Machine-learning estimates, not calculations

ML-estimated r²SCAN+rVV10 predicts that a LaPt2(111)/Ti2AlC(0001) stack has a work of separation of 3.45 J/m2.
ML-estimated r²SCAN+rVV10 predicts that a KAlF4(102)/As2Te3(100) stack has a work of separation of 0.17 J/m2.
ML-estimated r²SCAN+rVV10 predicts that a Ni3C(10-14)/BaPd(010) stack has a work of separation of 2.01 J/m2.
ML-estimated r²SCAN+rVV10 predicts that P2/c ZnWO4(110) on P-6c2 BaTiSi3O9(0001) has a work of separation of 1.55 J/m2.